# Machine-learning estimates for materials that may not exist (not simulated directly)

When a GaSb/In0.25Al0.375Ga0.375As0.25Sb0.75 heterostructure grown on GaSb(110) is calculated with ML-HSE06+SOC (remark: this method failed a lab check), the valence-band edge of the first layer above that of the second layer is 0.3 eV.
We ran ML-HSE06+SOC on an InxGa1−xAs (x = 0.3125)/Al0.625Ga0.375As0.875Sb0.125 heterostructure grown on In0.36Ga0.64As(110) (remark: this method failed a lab check) and found that its valence-band edge of the first layer above that of the second layer is 0.1 eV.